Zr2CdZn2 (P4/mbm), (310) surface | ML-r²SCAN | work function 4.0 eV
(001)-oriented Ge3Nb2Zr surface (Pnma) | ML-r²SCAN | work function 4.2 eV
(111)-oriented BRh3Zr surface (Pm-3m) | ML-r²SCAN | work function 5.0 eV
(10-12)-oriented Hf2MnPt3 surface (P6_3/mmc) | ML-r²SCAN | work function 4.0 eV
(10-12)-oriented B2C4Zr5 surface (P6_3/mmc) | ML-r²SCAN | work function 3.5 eV
(201)-oriented AuCa2Ge2 surface (P4/mbm) | ML-r²SCAN | work function 3.5 eV
(21-30)-oriented CeSi2 surface (P6/mmm) | ML-r²SCAN | work function 3.7 eV
(215)-oriented AlCd4La5 surface (P4/mmm) | ML-r²SCAN | work function 3.1 eV
(100)-oriented Se8Ta5 surface (C2/m) | ML-r²SCAN | work function 4.8 eV
(11-2)-oriented C4TaV5 surface (C2/m) | ML-r²SCAN | work function 4.1 eV
MoH4 (P63/mmc), (10-12) surface | ML-r2SCAN+rVV10 | work function 4.6 eV
(010)-oriented As2Au5 surface (C2/m) | ML-r²SCAN | work function 4.9 eV